Neural-network predictions for materials that may not exist:

compound  space group  case  functional  result
KCl (110) covered by CuAu (101)  -  -  ML-r2SCAN+rVV10 with HSE06 band edges  Schottky barrier Φ_n 2.98 eV
Bi2CdO4  No. 12  -  ML-HSE06  estimated energy band gap 3.00 eV
CaTi2N3  No. 164  (0001) surface plane  ML-PBEsol  surface energy per unit area 1.72 J m-2
BaAu7Sb2  Cmmm  -  ML-r²SCAN  Drude plasma frequency 4.19 eV